{"formula": "C₁₈H₂₀Cu₂I₂N₂O₄S₂(112) surface", "sg": "P1̄, triclinic", "case": "from the bulk band edges", "xc": "ML-HSE06", "ionization energy [eV]": 5.68}
{"formula": "Na₂Y₂Cd₃", "sg": "I4/mmm, tetragonal", "xc": "ML-r²SCAN+rVV10", "estimated band gap [eV]": 0.00}
{"formula": "Cu₅Sn₂S₇", "sg": "C2, monoclinic", "xc": "ML-r²SCAN", "shear modulus [GPa]": 29.1}
{"formula": "Rb₂RuCl₄F₂", "sg": "C2/m, monoclinic", "xc": "ML-HSE06", "estimated band gap [eV]": 2.25}
{"formula": "Gd₇BO₁₂", "sg": "I2₁2₁2₁, orthorhombic", "xc": "ML-HSE06", "estimated band gap [eV]": 5.09}
{"formula": "Si(100)–LaIr₅ interface, with segregated B", "xc": "ML-r²SCAN", "interface energy [J/m²]": -1.36}
{"formula": "HoTl(100) (Pm3̄m) contact to Ga₂S₃(010) (Cc)", "xc": "ML-r²SCAN+rVV10 with HSE06 band edges", "remark": "this method failed a lab check; 4f levels left out", "electron barrier [eV]": 1.07}
{"formula": "Zr₃Cu₄Ge₄", "sg": "Pm, monoclinic", "xc": "ML-r²SCAN", "shear modulus [GPa]": 69}
{"formula": "Cu₂MnHfS₄", "sg": "P2₁/m, monoclinic", "xc": "ML-r²SCAN+rVV10", "bulk modulus [GPa]": 69}
{"formula": "Ag", "sg": "Fm-3m", "case": "dilute Ga solute", "xc": "ML-r²SCAN", "heat of solution from its element [eV]": -0.03}
{"formula": "amorphous Nb–Ge–Zn–Sn–O (21.3 at.% Nb, 5.5 at.% Ge, 2.1 at.% Zn, 1.5 at.% Sn and 69.5 at.% O)", "xc": "ML-r²SCAN+rVV10", "remark": "a learned potential made the glass", "Young's modulus [GPa]": 67}
{"formula": "PbFCl-type barium hydride chloride", "xc": "ML-r²SCAN", "static dielectric constant": 8.8}